Rough figures, taken from calculations and perturbed at random

| compound | symmetry | system | method | (-/3-) transition level above the valence band [eV] |
|---|---|---|---|---|
| HfO2 | Pca21 | Sc on Hf's site next to Sr on Hf's site | approximate HSE | 1.89 |